formula  space group  case  functional  ionization potential [eV]
LaCuOPo (001)  P4/nmm, #129  from the bulk band edges  ML-DFT (r2SCAN)  4.76